Calculated results with some random noise added

formula & space group & case & theory & remark & result \\
\hline
wurtzite AlN & P63mc & Hf on Al's site next to Ti on Al's site & approximate HSE06 & - & binding energy (positive if they attract) (Fermi level at the valence band's top) -0.81 eV \\
quartz (SiO₂) & P3₂21 & Hf–K complex (Hf_Si–Kᵢ) & approximate HSE06 & - & binding energy (positive if they attract) (Fermi level at mid-gap) 0.04 eV \\
m-ZrO₂ & - & N–H complex (N_O–Hᵢ) & approximate HSE06 & - & binding energy (positive if they attract) (N_O(-1) + H_i(+1) → N_O–H_i(0)) 1.06 eV \\
zinc-blende Si₀.₅Ge₀.₅ & F4̄3m & H–O complex (Hᵢ–Oᵢ), ordered mixed crystal & approximate HSE06 & - & binding energy (positive if they attract) (H_i(+1) + O_i(0) → H_i–O_i(+1)) 0.9 eV \\
ordered Hf₀.₅Zr₀.₅O₂ & Pc & Sr–vacancy complex (Sr_Hf–V_O), ordered mixed crystal & approximate HSE06 & - & binding energy (positive if they attract) (Sr_Hf(-2) + v_O(0) → Sr_Hf–v_O(-2)) 0.57 eV \\
hafnon (HfSiO₄) & - & P–Si complex (P_Si–Si_Hf) & approximate HSE06 & - & binding energy (positive if they attract) (P_Si(+1) + Si_Hf(-1) → P_Si–Si_Hf(0)) 0.72 eV \\
monoclinic HfO2 & P21/c & W on Hf's site next to a vacancy of O & approximate HSE06 & - & binding energy (positive if they attract) (Fermi level at mid-gap) -0.02 eV \\
θ-Al₂O₃ & - & Ga–Mg complex (Ga_Al–Mg_Al) & approximate HSE06 & - & binding energy (positive if they attract) (between neutral defects) 0.09 eV \\
GaN & - & Be–Sc complex (Be_Ga–Sc_Ga) & approximate HSE06 & - & binding energy (positive if they attract) (Be_Ga(-1) + Sc_Ga(0) → Be_Ga–Sc_Ga(-1)) 0.15 eV \\
4H-SiC & - & B–B complex (B_Si–B_Si) & approximate HSE06 & - & binding energy (positive if they attract) (B_Si(-1) + B_Si(0) → B_Si–B_Si(-1)) 0.62 eV \\
GaAs & - & N–vacancy complex (N_As–V_As) & approximate HSE06 & N_As–v_As can rearrange into a lower defect; v_As can rearrange into a lower defect & binding energy (positive if they attract) (N_As(0) + v_As(+1) → N_As–v_As(+1)) 0.14 eV \\
beta-Ga₂O₃ & - & Ge–N complex (Ge_Ga–N_O) & approximate HSE06 & Ge_Ga–N_O(+5) is lower with its parts further apart; Ge_Ga–N_O(+5) may not be converged & binding energy (positive if they attract) (Ge_Ga(+1) + N_O(+4) → Ge_Ga–N_O(+5)) -1.59 eV \\
Ge & - & N–Sn complex (N_Ge–Sn_Ge) & approximate HSE06 & - & binding energy (positive if they attract) (Fermi level at the valence band's top) 0.25 eV \\
2H-WSe₂ & P6₃/mmc & P–Ta complex (P_Se–Ta_W) & approximate HSE06 & - & binding energy (positive if they attract) (P_Se(0) + Ta_W(-1) + h⁺ → P_Se–Ta_W(0)) 0.19 eV \\
MgO & - & Sc–Ti complex (Sc_Mg–Ti_Mg) & approximate HSE06 & - & binding energy (positive if they attract) (Sc_Mg(0) + Ti_Mg(0) → Sc_Mg–Ti_Mg(0)) 0.87 eV \\
cubic Y₂O₃ & Ia3̄ & Al–Ge complex (Al_Y–Ge_Y) & approximate HSE06 & some electrons of Al_Y–Ge_Y(-3) may be the host's own; some electrons of Ge_Y(-3) may be the host's own & binding energy (positive if they attract) (Al_Y(0) + Ge_Y(-3) → Al_Y–Ge_Y(-3)) 0.29 eV \\
zinc-blende ZnS & F4̄3m & Ag–vacancy complex (Ag_Zn–V_Zn) & approximate HSE06 & Ag_Zn–v_Zn can rearrange into a lower defect & binding energy (positive if they attract) (Ag_Zn(-1) + v_Zn(0) → Ag_Zn–v_Zn(-1)) 0.46 eV \\
zinc-blende InP & F-43m & Si on In's site next to a vacancy of P & approximate HSE06 & - & binding energy (positive if they attract) (Si_In(+1) + v_P(-1) → Si_In–v_P(0)) 0.13 eV \\
diamond (C) & - & B–Mg complex (B_C–Mg_C) & approximate HSE06 & - & binding energy (positive if they attract) (B_C(-1) + Mg_C(-1) → B_C–Mg_C(-2)) -0.99 eV \\
zircon-type ZrSiO₄ & - & F–P complex (F_O–P_Si) & approximate HSE06 & - & binding energy (positive if they attract) (between neutral defects) 2.75 eV \\
ZnO & - & F–Mg complex (F_O–Mg_Zn) & approximate HSE06 & - & binding energy (positive if they attract) (Fermi level at mid-gap) 0.13 eV \\
c-BAs & - & Be–Be complex (Be_B–Be_B) & approximate HSE06 & - & binding energy (positive if they attract) (between neutral defects) 0.41 eV \\
hexagonal La2O3 & P-3m1 & Si on La's site next to Sr on La's site & approximate HSE06 & - & binding energy (positive if they attract) (Si_La(+1) + Sr_La(0) → Si_La–Sr_La(+1)) 0.81 eV \\
InGaZnO₄ & P2/m & Al–vacancy complex (Al_Zn–V_In), ordered mixed crystal & approximate HSE06 & Al_Zn–v_In can rearrange into a lower defect & binding energy (positive if they attract) (Al_Zn(+1) + v_In(-3) → Al_Zn–v_In(-2)) 1.16 eV \\
cassiterite (SnO₂) & - & Al–N complex (Al_Sn–N_O) & approximate HSE06 & - & binding energy (positive if they attract) (Al_Sn(-1) + N_O(0) → Al_Sn–N_O(-1)) -0.33 eV \\